Estimated by a model fitted to DFT

Task: estimate the ML-predicted r2SCAN result for diffusing Ca interstitials, q = +2 in BAs in F-43m (zinc-blende).
Answer: diffusion barrier 2.02 eV